Machine-learning estimates, not calculations

Pm-3m ThRh3(110) on P63/mcm Sc5Ge3(10-11) by surrogate r²SCAN+rVV10 => work of separation (WoS) 4.2 J m-2
monoclinic Co₂Al₉(101) on a hexagonal Tm(0001) substrate by surrogate r²SCAN+rVV10 => work of separation (WoS) 3.2 J m-2
tetragonal WSi₂(001) on a cubic CuS₂(110) substrate by surrogate r²SCAN+rVV10 => work of separation (WoS) 1.8 J m-2
P63/mmc Er(10-10) on P6/mmm MgB2(10-10) by surrogate r²SCAN+rVV10 => work of separation (WoS) 4.3 J m-2
W(100) [Im3̄m] on a tetragonal CaHCl(001) substrate by surrogate r²SCAN+rVV10 (remark: this method failed a lab check: work of separation) => work of separation (WoS) 0.6 J m-2
hexagonal CdS(112̄0) on a rhombohedral RbLaO₂(0001) substrate by surrogate r²SCAN+rVV10 => work of separation (WoS) 0.3 J m-2
hexagonal PdTe(101̄0) on a cubic LaPd₃(100) substrate by surrogate r²SCAN+rVV10 => work of separation (WoS) 2 J m-2
tetragonal MoSi₂(101) on a rhombohedral Ni₃C(101̄4) substrate by surrogate r²SCAN+rVV10 => work of separation (WoS) 4.6 J m-2